Estimated by a model fitted to DFT

Crystal, Symmetry, System, Theory, Remark, Result
indium(III) phosphide, -, Al-Sr pair (Al_In–Sr_In), ML-HSE06, shallow levels aren't counted, (+/-) CTL above the VBM 0.11 eV
BN, F-43m, Al on B's site next to interstitial Li, estimated HSE06, shallow levels aren't counted, (+/-) CTL above the VBM 5.2 eV
zinc-blende GaAs, F-43m, vacancy of As next to interstitial Fe, ML-predicted HSE06, -, "binding energy of the complex (n-type limit, EF = Ec, isolated defects minus complex) 1.22 eV"
θ-aluminium oxide, -, "N interstitial migration, 1+ charge state", surrogate HSE06, -, migration barrier 1.77 eV